Task: estimate the ML-r2SCAN result for a neutral vanadium vacancy (Vac(V)) in VPd₆Mn intermetallic (space group No. 123) (under vanadium-rich conditions).
Answer: energy of formation 2.3 eV

Q: What does ML-r2SCAN give for amorphous Ga₀.₉₃Ca₀.₀₇OxNy (N/(N+O) = 0.06) (remark: a learned potential made the glass)?
A: The energy of formation (E_form) is -2.2 eV atom⁻¹.

Task: estimate the ML-r2SCAN result for amorphous Ta₂O₅/BaO-doped ZrO₂ (13.6 mol% Ta₂O₅ and 4.5 mol% BaO) (remark: a learned potential made the glass).
Answer: total dielectric constant (electronic + ionic) 22

Q: What does ML-r²SCANh give for CNb₃Sb (space group No. 63)?
A: The formation energy from the elements is -0.5 eV atom⁻¹.

Task: estimate the ML model of a dielectric-dependent hybrid with spin–orbit coupling result for the PbTi₀.₂₅Zr₀.₇₅O₃/La₀.₅Bi₀.₅In₀.₅Y₀.₅O₃ interface, strained to Ba₀.₅Ca₀.₅ZrO₃ (001) (remark: this method failed a lab check).
Answer: valence band offset (PbZr₀.₇₅Ti₀.₂₅O₃ relative to La₀.₅Bi₀.₅In₀.₅Y₀.₅O₃) 0.1 eV

Q: What does ML-HSE06 give for hydrogen at an interstitial site (Hᵢ) in bismuth rhodium sulfide (BiRhS) (space group No. 198) (remark: further charges may be stable)?
A: The donor level (+/0) above Ev is 0.9 eV.

Q: What does ML-r2SCAN give for aluminum gallium nickel antimonide (AlGaNi₄Sb₂) (space group No. 123)?
A: The estimated band gap Eg is 0.0 eV.

Task: estimate the ML-r2SCAN result for Ag4Hf3S8 (space group P4332).
Answer: αV/3 at 300 K 10 10⁻⁶/K

Q: What does ML-r²SCAN+rVV10 give for bilayer NbSiTe4 (remark: this method failed a lab check)?
A: The interfacial work of separation is 0.34 J/m2.

Task: estimate the ML-r²SCAN+rVV10 result for K₁₂Ni₆S₄SnTe₁₅ (space group No. 2).
Answer: formation energy from the elements -0.8 eV atom⁻¹

Task: estimate the ML-r2SCAN result for the (0001) facet of aluminum iridium selenide (AlIrSe₃) (space group No. 194).
Answer: surface energy σ 0.1 J/m2

Q: What does ML-r2SCAN give for potassium rubidium gadolinium sulfide (K₃Rb₂Gd₅S₁₀) (space group No. 83)?
A: The electronic part of the relative permittivity (εel) is 4.8.

Q: What does ML-r2SCAN give for ZrSn intermetallic (space group No. 62)?
A: The estimated band gap Eg is 0.0 eV.

Task: estimate the ML-r²SCAN+rVV10 result for a neutral Se vacancy in NaMo6Se8 (space group P1) (Se-rich).
Answer: energy of formation 2.7 eV

Q: What does ML-r2SCAN give for Se in dilute solid solution in hafnium metal (Hf) (space group No. 194)?
A: The solution energy relative to the elemental solute is -0.3 eV.

Task: estimate the ML-HSE06 result for bismuth(III) fluoride (BiF₃) (space group No. 194).
Answer: electronic part of the relative permittivity (εel) 3.4